crystal & method & result \\
\hline
trigonal MgO2H2(0001) on a tetragonal Cu2ZnGeS4(001) substrate & ML-r²SCAN+rVV10 with HSE06 band edges & valence band offset E_v(MgO2H2) − E_v(Cu2ZnGeS4) -2.3 eV \\
rhombohedral CdCl2(0001) on a tetragonal LuVO4(100) substrate & ML-r²SCAN+rVV10 with HSE06 band edges & valence band offset E_v(CdCl2) − E_v(LuVO4) -0.2 eV \\
P-62m NaO(10-10) on P3221 SiO2(10-10), fit 3 & ML-r²SCAN+rVV10 with HSE06 band edges & valence band offset E_v(NaO) − E_v(SiO2) 2.8 eV \\
orthorhombic Ca2Si(001) on an orthorhombic In4Te3(100) substrate & ML-r²SCAN+rVV10 with HSE06 band edges & valence band offset E_v(Ca2Si) − E_v(In4Te3) 0.3 eV \\